Approximate values from a learned model.

ML-hybrid DFT (HSE06) gives a (001) slab of In2Ge3Te2As5Ir (I-4m2) (from the bulk band edges) an E_vac − E_VBM of 4.9 eV.
ML-hybrid DFT (HSE06) gives YTaSiAlOx glass (Y:Ta:Si:Al = 44:28:21:7) (remark: a learned potential made the glass) a predicted bandgap with tail states of 5.1 eV.
ML-DFT (r2SCAN) predicts that Si2Sn4Hg2TeO16 (P-1) (at T = 300 K) has an isotopically pure lattice thermal conductivity of 2.6 W/(m K).
ML-r²SCAN+rVV10 gives AlNbHfSiOx glass (Al:Nb:Hf:Si = 31:30:27:12) (remark: a learned potential made the glass) a mass density (ρ) of 5.2 g/cm3.
ML-DFT (r2SCAN) gives Ni7Ge (Fm-3m) an electron-phonon resistivity at 300 K of 12 μΩ-cm.
ML-DFT (r2SCAN) gives gadolinium titanium tantalum oxide (GdTiTaO6) (Pna2_1) an ε(0) of 40.
ML-r²SCAN+rVV10 predicts that AuZnB4C16N16 (R-3) (remark: without LO-TO splitting) has a highest optical phonon frequency at Γ of 2416 1/cm.
ML-DFT (r2SCAN) gives InNi7As3Se2S16 (Immm) a shear modulus of 37 GPa.